Compound; Case; Theory; Impurity solution energy relative to its pure element [eV]
fcc silver; Hf at infinite dilution; ML-r2SCAN; 0.55